Predictions of a model fitted to DFT for materials that may not exist (not first-principles results)

When the monoclinic NbFAu7In (113) surface in Cm, monoclinic is calculated with ML-RPBE, the hydrogen adsorption energy calculated with the RPBE functional is -0.13 eV.

We ran an ML model of the study of adsorption in HSE06 (starting from r2SCAN+rVV10's structures) on the hexagonal CdAg2SiTeSe3 (11-20) surface in P63/m, hexagonal and found that its ΔE_ads(CO) at the HSE06 level is -0.27 eV.

When the (104) surface of VCo3Si6 in P-4c2 is calculated with ML-RPBE, the DFT-RPBE CO adsorption energy is -1.56 eV.

When the (110) surface of TaRh in Pm-3m is calculated with ML-r2SCAN meta-GGA, the adsorption energy E_ads of C at the r2SCAN level is 1.10 eV.

We ran ML-r2SCAN meta-GGA on the hexagonal AgHo3SiS7 (10-10) surface in P63, hexagonal and found that its adsorption energy E_ads of O at the r2SCAN level is 0.53 eV.

We ran ML-r2SCAN meta-GGA on the tetragonal Ru4GdF4Sb2 (001) surface in P4mm, tetragonal and found that its adsorption energy E_ads of O at the r2SCAN level is 0.70 eV.

When the hexagonal Os-Ir compound Os5Ir (0001) surface in P-62m, hexagonal is calculated with ML-BEEF-vdW, on RPBE's structures, the E_ads(H) from BEEF-vdW is -0.45 eV.

When the tetragonal Ta-V-W compound Ta4V3W (110) surface in P4/mmm, tetragonal is calculated with an ML model of the study of adsorption in HSE06+D4 (starting from r2SCAN's structures), the E_ads of CO (HSE06+D4) is -3.36 eV.

We ran ML-RPBE on the tetragonal calcium yttrium hydride CaYH4 (103) surface in P4/mmm, tetragonal and found that its hydrogen adsorption energy calculated with the RPBE functional is -0.14 eV.

We ran an ML model of the study of adsorption in HSE06 (starting from r2SCAN+rVV10's structures) on the triclinic C3H5NS2 (011) surface in P-1, triclinic and found that its HSE06 ΔE_ads(O) is 2.21 eV.

We ran ML-RPBE on the trigonal Au10Pt4Ga3Al6Sr (10-11) surface in P-3m1, trigonal and found that its carbon adsorption energy calculated with the RPBE functional is 3.58 eV.

When the tetragonal Ca-Ag-Cd compound Ca8Ag4Cd (100) surface in I4/mmm, tetragonal is calculated with ML-r2SCAN meta-GGA, the adsorption energy E_ads of H at the r2SCAN level is -0.75 eV.

We ran an ML model of the study of adsorption in HSE06 (starting from r2SCAN+rVV10's structures) on the trigonal hafnium magnesium gallium sulfide HfMgGa7S12 (0001) surface in P-3, trigonal and found that its HSE06 ΔE_ads(O) is 0.81 eV.

When the (010) surface of Ba3SrPd in Pmn21 is calculated with an ML model of the study of adsorption in HSE06+D4 (starting from r2SCAN+rVV10's structures), the HSE06-D4 E_ad of O is -2.46 eV.

When the monoclinic TaTiSrKO6 (112) surface in Cm, monoclinic is calculated with ML-RPBE, the hydrogen adsorption energy calculated with the RPBE functional is 0.33 eV.

When the cubic Y-Co compound YCo (110) surface in Pm-3m, cubic is calculated with ML-RPBE, the hydrogen adsorption energy calculated with the RPBE functional is -0.82 eV.